| crystal | symmetry | system | functional | remark | result |
|---|---|---|---|---|---|
| La₂Ta₃Al₂₁Ni₂Sn | P1 | - | ML-r2SCAN | without LO-TO splitting | highest zone-center phonon 406 cm-1 |
| Zr2HfCu | Pmma | - | ML-r2SCAN | - | plasma frequency 3.24 eV |
| Lu2Ge3 | Immm | (100) surface | ML-r2SCAN | - | work function 4.05 eV |
| Ti₈Nb₇ZnMo₁₆ | Ama2 | - | ML-r2SCAN | - | formation energy -0.09 eV/atom |
| amorphous HfSiO₄ with a crystalline Ti₃ZrN₄ metal gate | - | - | ML-r2SCAN | a learned potential made the glass; this method failed a lab check | effective work function 3.84 eV |
| Ni3Si | I4/mmm | (105) surface | ML-r2SCAN | - | work function 4.78 eV |
| Bi₂O₂Se(112) with a Sb(0001) overlayer | - | - | ML-r2SCAN+rVV10 | this method failed a lab check | work of separation 0.42 J/m² |
| Mg2ZnS3 | Cc | Li on Zn's site, in the growth that favours it most | ML-r2SCAN with HSE06 band edges | further charges may be stable | formation energy with Fermi level in mid gap 0.10 eV |
| HfNi2Ga on 3C-SiC(110) | - | - | ML-r2SCAN with HSE06 band edges | this method failed a lab check | electron barrier 0.67 eV |
| amorphous Ta51Nb28Mg12Hf9 oxide | - | - | ML-r2SCAN+rVV10 | a learned potential made the glass | density 6.47 g/cm³ |
| Zr-La-O-N glass (cation ratio Zr:La = 94:6, N/(N+O) = 0.12) | - | - | ML-r2SCAN+rVV10 | a learned potential made the glass | Young's modulus 138 GPa |
| Sc₂Y₄N₃ | P4₂/mnm | - | ML-r2SCAN | - | formation energy -1.32 eV/atom |
| InGaAs (In fraction 0.1875)/AlAsP (P fraction 0.75) interface, coherently strained to (001)-oriented GaSb | - | - | ML-HSE06 + SOC | this method failed a lab check | hole barrier from the first layer into the second 0.57 eV |
| Hf-B-O-N glass (cation ratio Hf:B = 74:26, N/(N+O) = 0.33) | - | - | ML-r2SCAN+rVV10 | a learned potential made the glass | Young's modulus 144 GPa |
| Ga(010) bonded to Sc-terminated ScB₂(0001) (aluminium diboride structure) | - | - | ML-r2SCAN+rVV10 | this method failed a lab check | work of separation 2.84 J/m² |
| TlY(SeO₄)₂ | P3̄m1 | - | ML-r2SCAN | - | hole mass 6.3 m_e |